LiCeZn18Pd4 (P2/m) by ML-r2SCAN meta-GGA → plasma frequency 4.02 eV
Y₆ZnSi₂ (Immm) by ML-r2SCAN meta-GGA → plasma frequency 1.37 eV
Tb3Lu3Cu4Ag2 (R-3m) by ML-r2SCAN meta-GGA → plasma frequency 4.11 eV
Cr6As2Te3Se (C2/m) by ML-r2SCAN meta-GGA → plasma frequency 2.34 eV
Ta₂V₄C₃P₃ (C2/c) by ML-r2SCAN meta-GGA → plasma frequency 3.18 eV
Y₃SnAu₃In₂ (Amm2) by ML-r2SCAN meta-GGA → plasma frequency 3.14 eV
Fe₃Li (Cmcm) by ML-r2SCAN meta-GGA → plasma frequency 5.19 eV
Pt3Sn5Ge (I-4m2) by ML-r2SCAN meta-GGA → plasma frequency 4.91 eV
Ba₂Co₄GeS₃ (P-4m2) by ML-r²SCAN+rVV10 → plasma frequency 2.03 eV
La₉In₂Ga (P4/mmm) by ML-r2SCAN meta-GGA → plasma frequency 3.22 eV
Bi4Rh4ClO3F4 (Pnma) by ML-r2SCAN meta-GGA → plasma frequency 1.73 eV
HoZn11Co7Sb16 (P1) by ML-r²SCAN+rVV10 → plasma frequency 1.52 eV
BaCu₃Zn₂ (P6/mmm) by ML-r2SCAN meta-GGA → plasma frequency 5.44 eV
Zr2Zn2Sn (Immm) by ML-r2SCAN meta-GGA → plasma frequency 3.44 eV
CuGa (Pm-3m) by ML-r²SCAN+rVV10, from the Fermi surface → mean plasma frequency 9.01 eV
Hf₂VFe₃ (R-3m) by ML-r2SCAN meta-GGA → plasma frequency 3.68 eV
La3Mg2C (Cmmm) by ML-r2SCAN meta-GGA → plasma frequency 2.69 eV
InAuCu₄ (C2/m) by ML-r2SCAN meta-GGA → plasma frequency 7.73 eV
Sr₁₃Al₂ (P-1) by ML-r2SCAN meta-GGA → plasma frequency 1.52 eV
Ca₇La₆Bi₃C₄N (I4/mmm) by ML-r²SCAN+rVV10 → plasma frequency 2.15 eV
Ca4Y4Hf2Zn5As5 (P4/mmm) by ML-r2SCAN meta-GGA → plasma frequency 2.66 eV
Pt₃MgPd₂ (Cmcm) by ML-r2SCAN meta-GGA → plasma frequency 4.40 eV
Ca8Hf7ZrNi16 (P1) by ML-r2SCAN meta-GGA → plasma frequency 2.39 eV
La4YHg6GePt2 (P4mm) by ML-r2SCAN meta-GGA → plasma frequency 3.11 eV